| formula | space group | theory | ε_2 at 633 nm |
|---|---|---|---|
| Al2 C4 Ge2 Sn3 Zr13 | C2/m, monoclinic | ML-r²SCAN | 18.0 |
| VAu | P4/mmm | ML-r²SCAN | 21.0 |